Approximate values: calculated results with some random noise added.

Turning to N hopping between interstitial positions in hexagonal MoS2 (P63/mmc, bulk 2H, q = 0, unpaired electrons: 1), the approximate r²SCAN Em in the (0 0 1) plane amounts to about 2.43 eV.
Our approximate r²SCAN estimate of the barrier to migration in the [0 0 1] direction for Al hopping between interstitial positions in orthorhombic Si2N2O (Cmc21, orthorhombic, q = +3) is about 0.8 eV.
For Ge hopping between interstitial positions in cubic InP (F-43m, zinc-blende, q = +2), the approximate r²SCAN Em (3D) is about 1.28 eV.
For the barrier to migration in the [0 0 1] direction of vanadium hopping between interstitial positions in tetragonal HfSiO4 (I41/amd, zircon-type, q = +2, unpaired electrons: 3), approximate r²SCAN yields 1.5 eV.
We consider Pt hopping between interstitial positions in tetragonal SnO2 (P42/mnm, rutile, q = +2), for which the approximate HSE06 barrier to migration in the [0 0 1] direction is 0.8 eV.
The approximate HSE06 result for the Em (3D) of Br hopping between interstitial positions in cubic In2O3 (Ia-3, bixbyite, q = +1) is 1.13 eV.
The approximate HSE06 functional places the barrier to migration in the [0 1 0] direction for Mo hopping between interstitial positions in monoclinic Ga2O3 (C2/m, β-phase, q = +2, unpaired electrons: 2) (remark: In r2SCAN a form with the displaced host atom further from the guest, or the host further rearranged, lies up to 0.3 eV below the lowest compact form) at about 1.63 eV.
As for Ru hopping between interstitial positions in cubic BN (F-43m, zinc-blende, q = +1, unpaired electrons: 1), the Em (3D) with approximate HSE06 comes out at 2.20 eV.
The approximate r²SCAN result for the barrier to migration in the [0 1 0] direction of Si hopping between interstitial positions in orthorhombic YF3 (Pnma, orthorhombic, q = +4) (remark: 1 of the search's elastic bands or relaxations gave no result, which could hide a lower path) is 1.88 eV.
The value we adopt for the approximate HSE06 Em in the (0 0 1) plane of Zn hopping between interstitial positions in hexagonal SiC (P63mc, 4H, q = +2) is 1.60 eV.
Applied to F hopping between interstitial positions in rhombohedral Al2O3 (R-3c, corundum, q = -1), approximate HSE06 gives the Em (3D) as about 2.30 eV.
With approximate r²SCAN, the Em in the (0 0 1) plane for Cr hopping between interstitial positions in tetragonal SnO (P4/nmm, tetragonal, q = +1, unpaired electrons: 3) (remark: If the spin changes on the way, to 5 unpaired electrons, the barrier in r2SCAN could be as low as 1.24 eV; If the spin changes on the way, to 5 unpaired electrons, the barrier in HSE06 could be as low as 1.06 eV) is about 2.43 eV.
Note that the approximate HSE06 Em (3D) for Ca migration by the interstitial mechanism in Ge (Fd-3m, diamond-cubic, charge +2) is about 1.5 eV.
When Al hopping between interstitial positions in tetragonal SrTiO3 (I4/mcm, tetragonal, q = +3) is treated with approximate r²SCAN, the Em (3D) is 0.14 eV.
The predicted Em in the (0 0 1) plane for Al-vacancy-assisted migration of Al-site Ga in hexagonal AlN (P63mc, wurtzite, q = -3), using approximate HSE06, is about 2.5 eV.
Based on approximate r²SCAN, the Em (3D) for O hopping between interstitial positions in cubic CaF2 (Fm-3m, fluorite-type, q = 0) is estimated at about 0.26 eV.
